Estimates, from a fitted model

# ML-estimated second-order elastic constant C11 [GPa]; ML-estimated highest optical mode frequency [THz]; ML-estimated energy of formation [eV atom⁻¹]; ML-estimated Debye temperature [K]; ML-estimated room-temperature thermal conductivity [W/(m K)]
TbNbBiNO8 is 142, 36.4, -2.1, 330, 1.09
EuTi0.87Nb0.13O3 is 308, 19.3, -3.4, 510, 2.98
Mn2.43Fe0.47Ca0.12Al1.98Si0.6Ge2.4S12 is 76, 16.0, -0.9, 320, 1.57
NaBaF3 is 101, 10.2, -3.7, 350, 2.69
Sc3Zn is 109, 7.38, -0.29, 340, 13.7
W0.97Hf0.03 is 499, 7.36, -0.02, 370, 89
Ti0.04V0.96C0.91 is 570, 20.4, -0.56, 910, 31.3
Co2Cs9I10Cl3 is 21.9, 5.61, -1.5, 110, 0.494
LiNaSeO4 [P6_3] is 66, 28.3, -1.6, 380, 1.94
Mn3Cs4F10 is 85, 12.0, -3.0, 280, 1.39
GaCo3 [Pm-3m] is 205, 8.12, -0.16, 370, 29.5
TaCsO3 is 160, 19.2, -2.9, 260, 3.24
Ta2MnSr3O9 is 242, 25.2, -3.2, 410, 2.10
Sn0.7Ge0.3 is 80, 6.96, 0.02, 240, 5.3
LiHoO2 is 191, 18.3, -3.2, 420, 4.90
Ta5SiB2 is 477, 18.6, -0.68, 440, 29.5
Mo3Sb5.24Te1.76 is 182, 7.83, -0.17, 290, 4.21
Al0.8Co6.32N0.704W0.176 is 255, 14.6, -0.15, 410, 15.6
Ag27In13AlMn is 108, 5.51, -0.05, 200, 41.4
MnNb is 286, 7.30, -0.14, 430, 42.5
Cr0.6Fe0.4 is 259, 10.1, 0.03, 520, 7.1
CsKCl2 is 37.9, 4.32, -2.3, 180, 1.38
HgCl0.2Br0.8 is 20.8, 7.55, -0.56, 110, 0.422
Ni3.04Al0.836Ge0.044Ta0.08 [Pm-3m] is 237, 10.1, -0.39, 460, 20.1